ML-r2SCAN+rVV10 predicts that the interface between TiAl(101) and ThH2-structured Pt2Si(101) (remark: this method failed a lab check) has a work of separation of 3.51 J/m².

ML-r2SCAN+rVV10 predicts that CoAl(110) on O-ended PdCoO2(0001) (delafossite structure) (remark: this method failed a lab check) has a work of separation of 3.48 J/m².

ML-r2SCAN+rVV10 gives the interface between Ga(010) and K-terminated cubic perovskite-structured KMgF3(001) (remark: this method failed a lab check) a work of separation of 0.19 J/m².

ML-r2SCAN+rVV10 gives Sr(001) on TiSi2(111) (C49 structure) (remark: this method failed a lab check) a work of separation of 1.63 J/m².

ML-r2SCAN+rVV10 predicts that the interface between AgMg(110) and rock salt-structured BaO(001) (remark: this method failed a lab check) has a work of separation of 0.72 J/m².

ML-r2SCAN+rVV10 gives the interface between Bi(0001) and rock salt-structured KBr(001) (remark: this method failed a lab check) a work of separation of 0.20 J/m².

ML-r2SCAN+rVV10 gives the interface between Ag(111) and BN(110) (zinc blende type) (remark: this method failed a lab check) a work of separation of 0.61 J/m².

ML-r2SCAN+rVV10 predicts that the interface between Cd(0001) and anti-CdI2-structured Ta2C(0001) (remark: this method failed a lab check) has a work of separation of 2.85 J/m².

ML-r2SCAN+rVV10 gives the interface between Be(0001) and B-terminated rhombohedral MoB2-structured MoB2(0001) (remark: this method failed a lab check) a work of separation of 3.02 J/m².

ML-r2SCAN+rVV10 predicts that Ir(111) on Na2O(110) (antifluorite structure) (remark: this method failed a lab check) has a work of separation of 1.24 J/m².

ML-r2SCAN+rVV10 gives the interface between Cr(110) and Nb-terminated aluminium diboride-structured NbB2(0001) (remark: this method failed a lab check) a work of separation of 4.88 J/m².

ML-r2SCAN+rVV10 predicts that the interface between Sr(111) and aluminium diboride-structured ScB2(10−11) (remark: this method failed a lab check) has a work of separation of 1.58 J/m².

ML-r2SCAN+rVV10 gives the interface between Ce(111) and rock salt-structured TiC(110) (remark: this method failed a lab check) a work of separation of 4.35 J/m².

ML-r2SCAN+rVV10 predicts that the interface between Co(0001) and Ga2O3(010) (β-gallia type) (remark: this method failed a lab check) has a work of separation of 2.17 J/m².

ML-r2SCAN+rVV10 gives the interface between Pt(001) and caesium chloride-structured RuSi(110) (remark: this method failed a lab check) a work of separation of 4.53 J/m².

ML-r2SCAN+rVV10 predicts that the interface between Ag(111) and C-terminated ζ-Fe2N-structured W2C(110) (remark: this method failed a lab check) has a work of separation of 1.99 J/m².

ML-r2SCAN+rVV10 gives the interface between Mo(110) and cubic perovskite-structured SrVO3(110) (remark: this method failed a lab check) a work of separation of 2.30 J/m².

ML-r2SCAN+rVV10 predicts that the interface between CuPd(110) and Al-terminated aluminium diboride-structured AlB2(10−14) (remark: this method failed a lab check) has a work of separation of 3.30 J/m².

ML-r2SCAN+rVV10 gives the interface between Pt3Sn(111) and γ-LiAlO2-structured LiAlO2(100) (remark: this method failed a lab check) a work of separation of 0.60 J/m².

ML-r2SCAN+rVV10 gives the interface between CuPd(110) and matlockite-structured BiOCl(001) (remark: this method failed a lab check) a work of separation of 0.57 J/m².

ML-r2SCAN+rVV10 predicts that the interface between Au(001) and GeO2(101) (rutile type) (remark: this method failed a lab check) has a work of separation of 0.93 J/m².

ML-r2SCAN+rVV10 gives the interface between Rh(001) and Ga2O3(01−12) (corundum type) (remark: this method failed a lab check) a work of separation of 2.04 J/m².

ML-r2SCAN+rVV10 predicts that the interface between Re(0001) and B-terminated aluminium diboride-structured NbB2(0001) (remark: this method failed a lab check) has a work of separation of 5.01 J/m².

ML-r2SCAN+rVV10 gives Cu3Au(111) on GaPO4(01−12) (berlinite structure) (remark: this method failed a lab check) a work of separation of 0.80 J/m².

ML-r2SCAN+rVV10 predicts that Ir(111) on Mo2N(100) (anti-anatase structure) (remark: this method failed a lab check) has a work of separation of 4.37 J/m².

ML-r2SCAN+rVV10 predicts that the interface between Cu3Au(111) and Hf-terminated orthorhombic perovskite-structured SrHfO3(101) (remark: this method failed a lab check) has a work of separation of 1.21 J/m².

ML-r2SCAN+rVV10 predicts that K(110) on Nb-ended Nb2AlC(0001) (211 MAX structure) (remark: this method failed a lab check) has a work of separation of 1.16 J/m².

ML-r2SCAN+rVV10 gives the interface between Al(111) and ZrO2(110) (polar orthorhombic hafnia type) (remark: this method failed a lab check) a work of separation of 1.45 J/m².

ML-r2SCAN+rVV10 predicts that the interface between Ir(001) and Al-terminated 312 MAX-structured Ti3AlC2(0001) (remark: this method failed a lab check) has a work of separation of 5.40 J/m².

ML-r2SCAN+rVV10 gives Pd(111) on TiC(001) (rock salt structure) (remark: this method failed a lab check) a work of separation of 3.21 J/m².

ML-r2SCAN+rVV10 gives the interface between Tl(0001) and wurtzite-structured GaN(10−10) (remark: this method failed a lab check) a work of separation of 0.95 J/m².

ML-r2SCAN+rVV10 gives the interface between Cu(001) and ilmenite-structured ZnTiO3(10−14) (remark: this method failed a lab check) a work of separation of 1.17 J/m².